Estimated by a model fitted to DFT

Crystal & Symmetry & Case & Functional & Charge-conserving binding energy for Sb_B(-1) + Si_B(-1) → Sb_B–Si_B(-2) [eV] \\
\hline
h-BN & P63/mmc & Sb on B's site next to Si on B's site & ML-estimated HSE06 & 0.59 \\